ML estimates for known or invented materials (not first-principles results).

Crystal, Method, Remark, WF_eff [eV]
"Al₂O₃ with a largely disordered Tl₃Mg overlayer, with 7 interfacial O atoms per nm²", ML-r2SCAN, a learned potential made the glass; this method failed a lab check, 4.9